Surrogate-model predictions (not first-principles results)

formula & space group & method & remark & result \\
\hline
hexagonal Fe3HfB2 & P6/mmm, no. 191 & ML-DFT-r2SCAN & - & plasma frequency 3.52 eV \\
junction between AlGaN (68.75% Al) and In0.0625Al0.375Ga0.5625N on Al0.4375Ga0.5625N(0001) & - & ML-HSE06 + SOC & this method failed a lab check & hole barrier from the first layer into the second -0.33 eV \\